Surrogate-model predictions

VB<sub>2</sub>(10-11) on top of Pd<sub>3</sub>Te<sub>2</sub>(010) / ML-predicted r2SCAN+rVV10 / ideal work of separation (W<sub>sep</sub>): 1.9 J/m2
KZnF<sub>3</sub>(110) on top of SrTiO<sub>3</sub>(110) / ML-predicted r2SCAN+rVV10 / ideal work of separation (W<sub>sep</sub>): 2.3 J/m2
InS(010) on top of CsF(110) / ML-predicted r2SCAN+rVV10 / ideal work of separation (W<sub>sep</sub>): 0.23 J/m2
Mo<sub>2</sub>N(001) on top of Nb<sub>2</sub>B<sub>3</sub>(010) / ML-predicted r2SCAN+rVV10 / ideal work of separation (W<sub>sep</sub>): 3.86 J/m2
RuO<sub>2</sub>(100) on top of BaPbO<sub>3</sub>(001) / ML-predicted r2SCAN+rVV10 (remark: this method failed a lab check: work of separation) / ideal work of separation (W<sub>sep</sub>): 1.77 J/m2
cubic HfO<sub>2</sub>(111) on top of 4H SiC(0001)B / ML-predicted r2SCAN+rVV10 / ideal work of separation (W<sub>sep</sub>): 2.23 J/m2
Ti<sub>4</sub>O<sub>5</sub>(001) on top of NdSe(100) / ML-predicted r2SCAN+rVV10 / ideal work of separation (W<sub>sep</sub>): 1.47 J/m2
Fd-3m LuIr2(111) on Pm-3m ThRh3(111) / ML-predicted r2SCAN+rVV10 / ideal work of separation (W<sub>sep</sub>): 3.8 J/m2
Nb<sub>3</sub>Se<sub>4</sub>(10-10) on top of Pt<sub>2</sub>Ge(10-10) / ML-predicted r2SCAN+rVV10 / ideal work of separation (W<sub>sep</sub>): 1.68 J/m2
Fm-3m VN(100) on P21/m Ta2Se3(10-1) / ML-predicted r2SCAN+rVV10 / ideal work of separation (W<sub>sep</sub>): 0.79 J/m2
TaN(10-11) (P-6m2) on top of ZrSe<sub>2</sub>(0001) / ML-predicted r2SCAN+rVV10 (remark: this method failed a lab check: work of separation) / ideal work of separation (W<sub>sep</sub>): 1.8 J/m2
TiIr<sub>3</sub>(100) on top of Sm<sub>2</sub>O<sub>2</sub>Se(01-11) / ML-predicted r2SCAN+rVV10 (remark: this method failed a lab check: work of separation) / ideal work of separation (W<sub>sep</sub>): 2.27 J/m2